Estimates from a network trained on simulations for known or invented materials (not calculations):

At the ML-r2SCAN with spin–orbit coupling level, ZnAs2 [C2/c] shows a conduction-band spin-splitting constant α of 0.0000 eV Å.
According to ML-r2SCAN with spin–orbit coupling, AlCa2F7 [P2_1/c] has a conduction-band spin-splitting constant α of 0.0000 eV Å.
According to ML-r2SCAN with spin–orbit coupling, W2KFr3O8 [P-3m1] has a conduction-band spin-splitting constant α of 0.0000 eV Å.
At the ML-r2SCAN with spin–orbit coupling level, Au2Rb2NF15 [Pnnm] shows a conduction-band spin-splitting constant α of 0.0000 eV Å.